* Na3Pb (space group Pm-3m), (211) surface: ML-r²SCAN work function 2.71 eV
* ScTa2 intermetallic (space group #139), (001)-oriented surface: ML-r²SCAN work function 3.04 eV
* Hf5B4F (space group #12), (31-2)-oriented surface: ML-r²SCAN work function 3.80 eV
* Ta3BiTe4 (tantalum bismuth telluride) (space group #12), (001)-oriented surface: ML-r²SCAN+rVV10 work function 4.61 eV
* Pd3Al intermetallic (space group #139), (001)-oriented surface: ML-r²SCAN work function 4.63 eV
* Rh2In3 intermetallic (space group #164), (01-12)-oriented surface: ML-r²SCAN work function 4.41 eV
* YMn2Ga3Cu2Ag6 (space group #160), (11-20)-oriented surface: ML-r²SCAN work function 4.26 eV
* Li2TiAs2 (lithium titanium arsenide) (space group #164), (0001)-oriented surface: ML-r²SCAN+rVV10 work function 2.81 eV
* LaMgZn2Ge2 (lanthanum magnesium zinc germanide) (space group #164), (11-21)-oriented surface: ML-r²SCAN work function 3.89 eV
* BaCu2Sn intermetallic (space group #63), (010)-oriented surface: ML-r²SCAN work function 1.90 eV
* MgGa2As2 (magnesium gallium arsenide) (space group #139), (103)-oriented surface: ML-r²SCAN+rVV10 work function 4.29 eV
* Hf4AlGe11 (space group I4/mmm), (111) surface: ML-r²SCAN work function 4.33 eV
* LaZr2Zn3AgAu11 (space group #6), (120)-oriented surface: ML-r²SCAN work function 4.24 eV
* Mg4HfIn7 intermetallic (space group #164), (0001)-oriented surface: ML-r²SCAN work function 3.91 eV
* V2GaN (vanadium gallium nitride) (space group #194), (20-21)-oriented surface: ML-r²SCAN+rVV10 work function 4.03 eV
* Sc4HfC5 (space group Immm), (010) surface: ML-r²SCAN work function 3.63 eV